| formula | symmetry | functional | remark | highest phonon wavenumber at q = 0 (without LO–TO splitting) [cm⁻¹] |
|---|---|---|---|---|
| Fe₄Ca₃Sr₃Ge₆O₂₄ | P4/n | ML-r2SCAN+U | without LO-TO splitting | 864 |
| Mg₃LuN₃ | P6₃/mmc | ML-r2SCAN | without LO-TO splitting | 700 |
| GaLaCaO₄ | P2₁2₁2₁ | ML-r2SCAN | without LO-TO splitting | 707 |
| Sr2La2ZnW2O12 | R-3 | ML-r2SCAN | without LO-TO splitting | 837 |
| RhNi₉VO₁₂ | C2/m | ML-r2SCAN | without LO-TO splitting | 610 |
| SnAl₂S | I4̄2d | ML-r2SCAN | without LO-TO splitting | 391 |
| RaF2 | Fm-3m | ML-r2SCAN | without LO-TO splitting | 229 |
| MgCN₂ | R3̄m | ML-r2SCANh | without LO-TO splitting | 2213 |
| Pb₃As₂Te₆ | Fddd | ML-r2SCAN+rVV10 | without LO-TO splitting | 170 |
| CoYTeO₆ | P312 | ML-r2SCAN+U | without LO-TO splitting | 732 |
| InScHgSe₃ | Cmcm | ML-r2SCAN+rVV10 | without LO-TO splitting | 240 |
| Ag₃CsS₂ | P3̄m1 | ML-r2SCAN+rVV10 | without LO-TO splitting | 332 |